Machine-learning estimates, not calculations

crystal  method  remark  work of separation [J m⁻²]
P6/mmm NdGa2(10-12) on P63/mmc Zr2InN(0001)  ML-r2SCAN+rVV10  -  2.97
LaRh2(100) [Fd-3m]/SiGe(110) [F-43m]  ML-r2SCAN+rVV10  this method failed a lab check: work of separation  3
P63/mmc PtSb(10-10) on Im-3m Mo(100)  ML-r2SCAN+rVV10  -  3.13
interface between silver(111) and cubic perovskite-type potassium tantalate (110)  ML-r2SCAN+rVV10  this method failed a lab check: a work of adhesion's change between two substrates  0.63
Pd7Se4(110) [P2_12_12]/beryllium carbide (111) [Fm-3m]  ML-r2SCAN+rVV10  this method failed a lab check: work of separation  1.6
Ti2AlN(10-10) [P6_3/mmc]/Ru2B3(10-12) [P6_3/mmc]  ML-r2SCAN+rVV10  -  3.93
yttrium oxyfluoride (0001) [R-3m]/silica(101) [I-42d]  ML-r2SCAN+rVV10  -  1.77
MgAg(110) [Pm-3m]/SiGe(110) [F-43m]  ML-r2SCAN+rVV10  this method failed a lab check: work of separation  2.03
SrNbO3(010) [Pnma]/SrPd2(100) [Fd-3m]  ML-r2SCAN+rVV10  -  2.05
titanium hydride (101) [I4/mmm]/silicon carbide (111)A [F-43m]  ML-r2SCAN+rVV10  this method failed a lab check: work of separation  3.07
copper niobium selenide (110) [P-43m]/silicon disulfide (010) [Ibam]  ML-r2SCAN+rVV10  -  0.38
rhenium(10-11) [P6_3/mmc]/Ag3Sn(001) [Pmmn]  ML-r2SCAN+rVV10  -  3.27
thallium(10-10) [P6_3/mmc]/hafnium disilicide (010) [Cmcm]  ML-r2SCAN+rVV10  -  1.79
interface between iron(110) and zabuyelite-type lithium carbonate (001)  ML-r2SCAN+rVV10  this method failed a lab check: a work of adhesion's change between two substrates  0.56
Nb3Al2C(110) [P4_132]/Pt2Ge(10-11) [P-62m]  ML-r2SCAN+rVV10  -  4.1
dysprosium dihydride (111) [Fm-3m]/praseodymium(0001) [P6_3/mmc]  ML-r2SCAN+rVV10  -  1.73
cobalt distannide (101) [I4/mcm]/Cu6Sn5(110) [C2/c]  ML-r2SCAN+rVV10  -  1.48
Y3Ge4(001) [Cmcm]/MgAu(110) [Pm-3m]  ML-r2SCAN+rVV10  -  1.69
Pm-3m LiTl(100) on P63/m Ti3Se4(10-10)  ML-r2SCAN+rVV10  -  1.29
I4/mcm Ta2Ni(211) on Fm-3m Ca(110)  ML-r2SCAN+rVV10  -  2.16
pentatungsten trisilicide (110) [I4/mcm]/Nb4AlC3(0001) [P6_3/mmc]  ML-r2SCAN+rVV10  -  4.59
ScRh3(100) [Pm-3m]/V3B2(201) [P4/mbm]  ML-r2SCAN+rVV10  -  5.59
interface between cerium(001) and lithium niobate-type lithium niobate (11−20)  ML-r2SCAN+rVV10  this method failed a lab check: a work of adhesion's change between two substrates  2.12
lead(100) [Fm-3m]/silica(001) [I-42d]  ML-r2SCAN+rVV10  this method failed a lab check: work of separation  1.13